BeGaCrSe₄ [I-4, no. 82] | ML-DFT (r2SCAN) | effective mass of holes in the c direction: 1.2 m_e
Cs₃Zn₂CoF₉ [R-3m, no. 166] | ML-r2SCAN+U+rVV10 | effective mass of holes in the c direction: 21 m_e
Ca₂SnO₄ [Pbam, no. 55] | ML-DFT (r2SCAN) | effective mass of holes in the c direction: 3 m_e
Al5BiP4 [P21] | ML-DFT (r2SCAN) | effective mass of holes in the c direction: 1.1 m_e
NiV2(NH3)2S6 [Pnma] | ML-r2SCAN+U | effective mass of holes in the c direction: 4 m_e
Eu₅(PO₄)₃Br [P6₃/m, no. 176] | ML-DFT (r2SCAN) | effective mass of holes in the c direction: 33 m_e
Ca10Ta2AsN6Cl9 [P-1] | ML-DFT (r2SCAN) | effective mass of holes in the c direction: 3.0 m_e
K₂NdBr₅ [Pnma, no. 62] | ML-r2SCAN+rVV10 | effective mass of holes in the c direction: 6 m_e
LiVO₃ [Pbcm, no. 57] | ML-DFT (r2SCAN) | effective mass of holes in the c direction: 5 m_e
ScZnAsSe [P4/nmm] | ML-DFT (r2SCAN) | effective mass of holes in the c direction: 1.5 m_e
CsAgZnTe2 [I-4m2] | ML-r2SCAN+rVV10 | effective mass of holes in the c direction: 1.5 m_e
PH₁₆C₁₄NO [P-1, no. 2] | ML-r2SCAN+rVV10 | effective mass of holes in the c direction: 7 m_e
K₄RaSb₂ [I4mm, no. 107] | ML-r2SCAN+rVV10 | effective mass of holes in the c direction: 4 m_e
Ra4Ca3Pb9O16 [I4/m] | ML-DFT (r2SCAN) | effective mass of holes in the c direction: 0.7 m_e
B₄Te₃O [Pmn2₁, no. 31] | ML-r2SCAN+rVV10 | effective mass of holes in the c direction: 1.8 m_e
Y₃Ca₂Sb₃O₁₄ [R-3m, no. 166] | ML-DFT (r2SCAN) | effective mass of holes in the c direction: 2.9 m_e